compound & space group & theory & constant-volume specific heat capacity at 298 K [J/(g K)] \\
\hline
PdMoS & P213 & ML-DFT-r2SCAN & 0.290 \\